Q: What does ML-r²SCAN give for glassy silicon boron yttrium oxide (Si₀.₅₂B₀.₂₉Y₀.₁₉O₁.₇₆) (remark: a learned potential made the glass)?
A: The static relative permittivity is 6.11.

Task: estimate the ML-r²SCAN result for amorphous Si66Al20B7Ca7 oxynitride with 28% N (remark: a learned potential made the glass).
Answer: static relative permittivity 6.41

Q: What does ML-r²SCAN give for amorphous Mg22Se64S14 (remark: a learned potential made the glass)?
A: The static relative permittivity is 9.7.

Q: What does ML-r²SCAN give for amorphous Hf43Si32Al25 oxynitride with 30% N (remark: a learned potential made the glass)?
A: The static relative permittivity is 13.0.

Q: What does ML-r²SCAN give for glassy indium tungsten zinc oxide (In₀.₅₅W₀.₂₄Zn₀.₂₁O₁.₇₅₅) (remark: a learned potential made the glass)?
A: The static relative permittivity is 16.1.

Q: What does ML-r²SCAN give for amorphous Sn72As21Ga7 oxide (remark: a learned potential made the glass)?
A: The static relative permittivity is 13.5.

Task: estimate the ML-r²SCAN result for amorphous S35In30Si25Ga10 oxide (remark: a learned potential made the glass).
Answer: static relative permittivity 7.33

Q: What does ML-r²SCAN give for amorphous La85Ta15 oxide (remark: a learned potential made the glass)?
A: The static relative permittivity is 25.8.

Task: estimate the ML-r²SCAN result for glassy Se-Sn-Al (34 at.% Sn and 12 at.% Al, balance Se) (remark: a learned potential made the glass).
Answer: static relative permittivity 23.5

Task: estimate the ML-r²SCAN result for amorphous Ni67Si33 oxide (remark: a learned potential made the glass).
Answer: static relative permittivity 8.5

Q: What does ML-r²SCAN give for amorphous Co54Al46 oxide (remark: a learned potential made the glass)?
A: The static relative permittivity is 11.2.

Task: estimate the ML-r²SCAN result for amorphous 29.9B$_2$O$_3$–55.8SiO$_2$–14.3ZrO$_2$ (mol%) (remark: a learned potential made the glass).
Answer: static relative permittivity 4.63

Q: What does ML-r²SCAN give for glassy silicon boron lanthanum oxide (Si₀.₆₈B₀.₂₅La₀.₀₇O₁.₈₄) (remark: a learned potential made the glass)?
A: The static relative permittivity is 4.71.

Task: estimate the ML-r²SCAN result for glassy SiYON (35.2 at.% Si, 3.9 at.% Y, 30.5 at.% O and 30.5 at.% N) (remark: a learned potential made the glass).
Answer: static relative permittivity 7.6

Q: What does ML-r²SCAN give for glassy HfYZrON (19.9 at.% Hf, 11.9 at.% Y, 6.5 at.% Zr, 43.8 at.% O and 17.9 at.% N) (remark: a learned potential made the glass)?
A: The static relative permittivity is 22.6.

Q: What does ML-r²SCAN give for amorphous W35Ca25Al25La15 oxide (remark: a learned potential made the glass)?
A: The static relative permittivity is 12.1.